According to ML-HSE06, on the structure from r²SCAN+rVV10, AgSbTeS (Cc) has an ε∞ (HSE06) of 13.
At the ML-r²SCAN with HSE06 band edges level, an iodine substitutional on oxygen (I_O) in SrY2O4 (strontium yttrium oxide) (Cmcm) (remark: further charges may be stable) shows a (0/+1) charge transition level above the VBM of 4.5 eV.